Approximate values from a learned model for materials that may not exist

Ga₆InLa₂ (space group P-3m1) by ML-DFT-r2SCAN → T_lum (film thickness 10 nm) 15.2 %
InMgNiRh (space group P3m1) by ML-DFT-r2SCAN → T_lum (film thickness 10 nm) 33.9 %
Al₂LuNi (space group Cmcm) by ML-DFT-r2SCAN → T_lum (film thickness 10 nm) 24.1 %
Bi₂CoRh (space group Pmm2) by ML-DFT-r2SCAN → T_lum (film thickness 10 nm) 23.3 %